# Machine-learning estimates

| Crystal | Symmetry | Case | Theory | Remark | Result |
|---|---|---|---|---|---|
| Cd4CO2 | Cmmm | - | ML-r2SCAN | - | net spin moment 0.000 μB/atom |
| EuErTe$_2$ | R$\bar{3}$m | - | ML-r2SCAN+rVV10 | 4f moments left out | net spin moment 0.000 μB/atom |
| Rh$_4$Si$_3$ | Pnma | - | ML-r2SCAN | - | incompressibility K 226 GPa |
| Sr$_3$H$_7$BaCl$_3$O$_3$S$_3$ | P2$_1$/c | - | ML-r2SCAN+rVV10 | - | mean atomic volume 17.0 A^3/atom |
| Sb$_2$O$_3$ | P$\bar{4}$2$_1$c | at 300 K | ML-r2SCAN | - | lattice thermal diffusivity 0.66 mm²/s |
| RbSr$_2$Cr$_2$F$_{11}$(116) | I4/mmm | from the bulk band edges | ML-r2SCAN+U | - | CBM depth below vacuum 2.75 eV |
| Ca$_8$Ni$_2$Ag | P$\bar{1}$ | - | ML-r2SCAN | - | luminous transmittance of a 10 nm thick film 46.9 % |
| CoP | P4/nmm | - | ML-PBEsol | - | net spin moment 0.000 μB/atom |